1. tetragonal LaRuPtGe2 (I-4m2): ML-HSE06 estimated bandgap 0.00 eV
2. triclinic K2GeSe3 (P-1), F substitutional on Se: ML-HSE06 (remark: further charges may be stable) acceptor ionization energy (0/-) 1.62 eV
3. V3O7(OH) (P21/m): ML-r2SCAN electronic contribution to the dielectric constant from r2SCAN 4.79
4. amorphous Ge17As20Te63: ML-r²SCAN+D3 (remark: a learned potential made the glass) estimated band gap excluding tail states 0.99 eV
5. Sr2Bi2O5 (P21/c), (30-2) surface, from the bulk band edges: ML-r2SCAN ionization energy 4.45 eV
6. orthorhombic CaCu6Ge2S8 (Pbcm), antisite Cu on the Ca sublattice, optimal growth conditions for forming the defect: ML-r²SCAN with HSE06 band edges (remark: further charges may be stable) ΔHf (EF = E_VBM + Eg/2) 0.27 eV
7. Sr4As2O(001) covered by CaMg2As2(10-11): ML-r²SCAN+rVV10 (remark: this method failed a lab check) work of separation (WoS) 0.90 J/m²
8. amorphous (Al2O3)0.248(La2O3)0.212(ZrO2)0.292(MgO)0.248: ML-r2SCAN (remark: a learned potential made the glass) static dielectric constant 17.3
9. amorphous Al0.4Si0.29Sr0.2W0.11O0.668N0.695: ML-r²SCAN+rVV10 (remark: a learned potential made the glass) formation energy per atom -2.10 eV per atom
10. Hf4VMoC2N2 (Pmma), (211) surface: ML-r2SCAN E_vac − EF 3.48 eV
11. monoclinic C13H15O4P (P21): ML-r²SCAN+rVV10 estimated bandgap 3.96 eV
12. rhombohedral Ba2SrWO6(10-11) surface (R-3): ML-r2SCAN surface energy per unit area 1.00 J/m²
13. Cd(0001) on an Al2SiO5(101) substrate: ML-r²SCAN+rVV10 with HSE06 band edges φBn 2.43 eV
14. Pd3La/a-Al2O3: ML-r2SCAN (remark: a learned potential made the glass; this method failed a lab check) effective work function of the metal on the dielectric 4.08 eV
15. monoclinic BiNi2BAs2O10 (P21/m), neutral O vacancy, μ_O at the O-rich limit: ML-r²SCAN+U E_form 2.44 eV
16. Hf3Zr2Hg2C2As2 (R-3m): ML-PBEsol bulk modulus B0 129 GPa